Estimated by a model fitted to DFT

formula; system; method; remark; transition level above valence band (-1/-2) [eV]
monoclinic HfO2; Cr interstitial complexed with Nb at the Hf position; ML-estimated HSE06; shallow levels aren't counted; 5.21